Every entry in this file is a machine-learned estimate of what the listed functional would return, not a calculated or measured result. Some random noise has been added.

For the work of separation (relaxed separated slabs minus the joined interface, per unit area, with the impurity on its preferred side) of an interface holding 13.5 atoms/nm² of S between Ag(111) and MnP-type NiGe(111) (remark: this method has passed no lab check, and failed one on pairs that react), surrogate r2SCAN+rVV10 yields 0.9 J/m2.
Modelling the Pt3Sn(111)-on-O-ended PdCoO2(0001) (delafossite structure) interface carrying a sheet density of 3.4e14 C atoms per cm² (remark: this method has passed no lab check, and failed one on pairs that react) with surrogate r2SCAN+rVV10, one finds that the relaxed work of adhesion is about 2.3 J/m².
The surrogate r2SCAN+rVV10 functional places the relaxed separation energy per unit area for Pd(001) bonded to TaN-ended TaN(10-11) (tungsten carbide structure) with N impurities at 1.1e15 cm⁻² in between (remark: this method has passed no lab check, and failed one on pairs that react) at 1.7 J/m².
[surrogate r2SCAN+rVV10] The work of separation for Ni(001) bonded to Al2O3(11-20) (corundum structure) with O at a coverage of 0.58 ML in between (remark: this method failed a lab check: a work of adhesion's change between two substrates) is 1.9 J/m².
The relaxed work of separation (cost per unit area of detaching the film, with the impurity on the more favourable face) for an overlayer of Co(0001) on molybdenum disilicide-type WSi2(001) with 13.0 atoms of C per square nanometre at the buried interface (remark: this method has passed no lab check, and failed one on pairs that react), according to surrogate r2SCAN+rVV10, is about 2.3 J/m².
Checked the surrogate r2SCAN+rVV10 relaxed separation energy per unit area for a layer of Al3Sc(111) on a substrate of TiSi2(111) (C49 structure) with O at 0.19 monolayer coverage sandwiched between them (remark: this method has passed no lab check, and failed one on pairs that react) and got 1.57 J/m2.
For the film-substrate work of separation (including relaxation, with the impurity remaining on the surface where it is more stable) of an interface holding 3.9e14 C atoms per square centimetre between Ni(001) and rutile-type TiO2(110) (remark: this method failed a lab check: a work of adhesion's change between two substrates), surrogate r2SCAN+rVV10 yields 1.2 J/m2.
According to surrogate r2SCAN, the interfacial work of separation for the Mo(110)/rock salt-type NbC(001) interface with 7.0e14 atoms/cm² of C (remark: not checked against measurements) equals 2.9 J/m2.
